Formula; Space group; Theory; Surface energy [J/m²]
orthorhombic As2PbMg(131); Pbcm; ML-r2SCAN+rVV10; 0.61